Estimated by a model fitted to DFT

| compound | space group | case | theory | migration barrier [eV] |
|---|---|---|---|---|
| SiC | P63mc | Sn migration by the vacancy mechanism, 4H, on C's site, paired with a vacancy of C, charge -1 | ML-predicted DFT (r2SCAN) | 4.83 |